# Properties predicted by machine learning for real and hypothetical materials (not first-principles results)

[ML-r2SCAN+U] Ba3Mn2ZrO9 (barium manganese zirconium oxide) in P63/mmc, hexagonal: vibrational free energy F_vib at T = 100 K = 58.4 meV/atom
[ML-r2SCAN meta-GGA] PdIrO4 (palladium iridium oxide) in I41md, tetragonal: vibrational free energy F_vib at T = 100 K = 73.5 meV/atom